Formula, Symmetry, Theory, Wavelength of the reflectance dip [nm]
tetragonal Ba2Pd4InGe3, P-4m2, ML-r2SCAN, 415
cubic Na3TiTe4, P-43m, ML-r2SCAN+rVV10, 498
BaMg2Sc4Al, R-3m, ML-r2SCAN, 482
SrCu2Bi2O7, I4/mmm, ML-r2SCAN, 556